Machine-learning estimates, not calculations

Task: estimate the estimated HSE06 result for the nearest-neighbour pair of the Ti-on-Al substitution and the Mo-on-Al substitution in alpha-Al2O3.
Answer: fixed-charge binding energy (q = +2) -0.3 eV

Q: What does ML-estimated HSE06 give for substitutional Sr on the Al sublattice beside Mg replacing an Al atom in wurtzite AlN?
A: The neutral-state association energy is 0.82 eV.

Task: estimate the surrogate HSE06 result for an extra Na atom between lattice sites paired with one P atom in place of a host Si atom at nearest-neighbour distance in silicon.
Answer: binding energy for all-neutral constituents 0.07 eV

Task: estimate the ML-HSE06 result for the Ga_Zr-O_i pair in baddeleyite (ZrO2).
Answer: neutral complex dissociation energy 1.12 eV